Machine-learning estimates, not calculations

Crystal, Theory, Interfacial work of separation [J/m²]
BaSnO3(110) [Pm-3m] with a BN(0001) [P6_3/mmc] overlayer, ML-estimated r2SCAN+rVV10, 0.72